Surrogate-model predictions

crystal; functional; remark; work of separation [J/m²]
tetragonal Cr5B3(101)/cubic Pd(100) interface; ML-r2SCAN+rVV10; -; 4.9
hexagonal Ti3Al(0001)/cubic Ir(110) interface; ML-r2SCAN+rVV10; -; 6.2
cubic Bi2Ir2O7(111)/cubic NiMnSb(111) interface; ML-r2SCAN+rVV10; -; 3.4
hexagonal Zr2InN(0001)/cubic TaIr3(111) interface; ML-r2SCAN+rVV10; -; 5.3
F-43m InAs(110) on Pnma Ca2Si(011); ML-r2SCAN+rVV10; -; 1.3
P63/mmc C(0001) on P-3m1 CaO2H2(0001); ML-r2SCAN+rVV10; this method failed a lab check: work of separation; 0.3
hexagonal Nb3Se4(10-10)/cubic ZrOS(110) interface; ML-r2SCAN+rVV10; this method failed a lab check: work of separation; 1.1
hexagonal NbN(10-10)/rhombohedral Ni3Se2(01-12) interface; ML-r2SCAN+rVV10; -; 0.4